The numbers that follow are not calculations or measurements: all are machine-learned estimates of what the specified method would give. Some random noise has been added.

Modelling B on a host lattice site in the interfacial region of LaPb3 (relaxed from COD 1538830)/Ge (001) (remark: an idealized interface) with ML-r²SCAN, one finds that the interfacial dopant segregation energy is about -0.9 eV.
Property: segregation energy (minimum dopant energy over interface sites minus its energy within the semiconductor); system: RhGe (MnP type) on SiGe (110) with an interstitial vanadium atom at the interface (remark: an idealized interface); ML-r²SCAN value: about -1.5 eV.
ML-r²SCAN predicts the segregation energy per dopant atom for the Te_Si substitutional defect at an interface site in the TaB2/Si (001) stack (remark: an idealized interface) to be about -1.4 eV.
System: a single Sb atom replacing Si located at the Si (001)/TaC boundary (remark: an idealized interface); functional: ML-r²SCAN; segregation energy per dopant atom: about -0.4 eV.
Property: minimum segregation energy (interface minus semiconductor interior, at the most favourable site); system: substitutional Al located at the SiGe (110)/Re boundary (remark: an idealized interface); ML-r²SCAN value: about -0.85 eV.
If ML-r²SCAN is used for one Be atom in place of a host Si atom at an interface site in the Ni3Sb/Si (001) stack (remark: an idealized interface), the resulting dopant segregation energy is -1.16 eV.
Note that the ML-r²SCAN interface segregation energy for Sn at a site normally held by Si at the Si (001) face beneath a layer of Ti2Cu3 (remark: an idealized interface) is -0.6 eV.
For a substitutional Be atom at the interface between a-La0.6Sc0.4O1.5 and SiGe (001) (remark: an idealized interface; a learned potential made the glass), ML-r²SCAN gives the segregation energy (final minus initial energy as the dopant leaves the semiconductor interior for the best interface site) as about -0.4 eV.
The best-site segregation energy (interface minus semiconductor interior) obtained with ML-r²SCAN for the B interstitial at the Si (110) face beneath a layer of Ni2Ge (remark: an idealized interface) is -3.5 eV.
The ML-r²SCAN data give the segregation energy (energy change on moving the dopant from inside the semiconductor to its most stable interface site) for the V3Ge/Si (111) heterointerface hosting one Na atom in an interstitial position (remark: an idealized interface) as -1.1 eV.
This section concerns Zn at a site normally held by Si sitting between the Yb (fcc) film and the Si (110) surface (remark: an idealized interface), whose bulk-to-interface transfer energy (dopant energy at the best interface site minus that in the semiconductor) in ML-r²SCAN is -2.0 eV.
